# Values estimated by a neural network for materials that may not exist

Calculations on the Si₀.₈Al₀.₂O₁.₉/4H-SiC interface with ML-r²SCAN with hybrid band edges (remark: a learned potential made the glass; this method failed a lab check) yield an electron barrier of 2.6 eV.

Calculations on Ag₆In (0001) in R3̄ with ML-r²SCAN yield a work function of 4.4 eV.

Calculations on a v(In)× center in Zr₃InC₄ in Pm3̄m (in the indium-rich limit) with ML-r²SCAN yield a formation energy of 1.1 eV.

Calculations on LiThO₂ in R3̄m with ML-PBEsol + spin-orbit coupling yield a phonon-limited resistivity at 300 K of 39 μΩ cm.

With ML-r²SCAN, we obtain for La₂MnFeSi₄ in Amm2 a plasma frequency of 1.6 eV.

Calculations on Fm-3m LaMg3(100) on Pn-3m Cu2O(110) with ML-r²SCAN+rVV10 with HSE06 band edges (remark: this method failed a lab check) yield an electron barrier of 0.4 eV.

With ML-r²SCAN+rVV10, we obtain for In₀.₅₄Si₀.₂₇Ge₀.₁₉O₁.₇₃ glass (remark: a learned potential made the glass) a density of 5.2 g/cm³.

Calculations on K4Ga3Ge3O12I in P-43n with ML-r²SCAN yield a static dielectric constant of 6.2.

Calculations on the In₀.₅₆₂₅Al₀.₄₃₇₅As₀.₉₃₇₅P₀.₀₆₂₅–CdₓMg₁₋ₓSe (x = 0.6875) heterointerface, coherently strained to (001)-oriented InP with ML-HSE06 + spin-orbit coupling (remark: this method failed a lab check) yield an electron barrier from the first layer into the second of -0.3 eV.

Calculations on Sc3AgCu2 in P4/mmm with ML-r²SCAN yield a bulk modulus of 93 GPa.

With ML-HSE, we obtain for Li₃Ca₂NbN₄ in Pnnm a predicted band gap of 3.6 eV.

With ML-r²SCAN, we obtain for the HfO₂–crystalline Ru₃Tc interface (remark: a learned potential made the glass) a unrelaxed work of separation of 1.8 J/m².

With ML-r²SCAN, we obtain for La2Co2O3Te2 in I4/mmm a bulk modulus of 76 GPa.

Calculations on ordered CdTe₀.₅S₀.₅ in P4̄m2 (temperature: 300) with ML-r²SCAN yield a mean lattice thermal conductivity with one isotope of each element at 300 K by the Boltzmann equation in r2SCAN of 5 W/(m K).

Calculations on the β-AlₓIn₁₋ₓGaO₃ (x = 0.75)–β-(AlₓGa₁₋ₓ)₂O₃ (x = 0.375) heterointerface, coherently strained to (001)-oriented β-Al₀.₇₅Ga₁.₂₅O₃ with an ML model of a dielectric-dependent hybrid + spin-orbit coupling (remark: this method failed a lab check) yield a hole barrier from the first layer into the second of 0.1 eV.

With ML-r²SCAN+rVV10, we obtain for a neutral S vacancy in Sb2Te2S in R-3m (S-rich) a formation energy of 1.9 eV.

Calculations on AlGaN₂(0001̄) with an AuCu overlayer with ML-r²SCAN with HSE06 band edges (remark: this method failed a lab check) yield an electron barrier of 3.1 eV.

With ML-r²SCAN and HSE06, we obtain for Mg2ZnIrO6 in R3 a static dielectric constant of 17.

Calculations on Hf₄Zn₂O (131) in C2/m with ML-r²SCAN yield a surface energy of 1.8 J/m².

With ML-r²SCAN+rVV10 with HSE06 band edges, we obtain for monolayer BiOBr on an Y(101̄0) electrode (remark: this method failed a lab check) an electron barrier of -0.6 eV.

With ML-r²SCAN, we obtain for LiCuGe₈Os₂ (001) in P4/nmm a surface energy of 0.8 J/m².

Calculations on Al-ended Ti₂AlN(0001) (211 MAX structure) with a La(111) overlayer with ML-r²SCAN+rVV10 (remark: this method failed a lab check) yield a work of separation of 2.4 J/m².

Calculations on a Ni(Na) center in Na₂S in Fm3̄m with ML-HSE (remark: further charges may be stable) yield a transition level above valence band (+1/0) of 2.0 eV.

With ML-r²SCAN+rVV10, we obtain for Tl₂Cu₂GeTe₄ in Fmm2 an electron effective mass of 0.27 electron masses.

With ML-HSE06 + spin-orbit coupling, we obtain for the Al₀.₄₃₇₅Ga₀.₅₆₂₅As₀.₉₃₇₅Sb₀.₀₆₂₅–InₓAl₁₋ₓAs (x = 0.5) heterointerface, coherently strained to (001)-oriented GaSb (remark: this method failed a lab check) a hole barrier from the first layer into the second of 0.3 eV.

With ML-r²SCAN+U, we obtain for AgV2AsO8 in P-3m1 (at 300 K) an isotopically pure lattice thermal conductivity of 1.5 W/(m K).

Calculations on face-centered cubic Ag(100) on a tetragonal Cu₂HgSiTe₄(110) substrate, lattice match 3 with ML-r²SCAN+rVV10 with HSE06 band edges (remark: this method failed a lab check) yield an electron barrier of 0.3 eV.

With ML-r²SCAN, we obtain for Ge₀.₉₅Zn₀.₀₅Ox glass (remark: a learned potential made the glass) a static dielectric constant of 5.9.

Calculations on O migration by the interstitial mechanism in ZrGeO4 in I-4m2 (path: the easiest) with ML-HSE06 on a learned potential's paths yield a migration barrier of 1.1 eV.

With ML-HSE06 on a learned potential's paths, we obtain for oxygen vacancy hopping in Mg₂B₂O₅ in P1̄ (ion charge: -2, path: the easiest) a migration barrier of 1.0 eV.

With ML-RPBE, we obtain for In₂Sc₃NbC₂ (0001) in P3m1 an adsorption energy of OH by RPBE of -2.6 eV.

Calculations on the HfO₂–Ti₃Fe interface with ML-r²SCAN (remark: a learned potential made the glass; this method failed a lab check) yield an effective work function of 3.5 eV.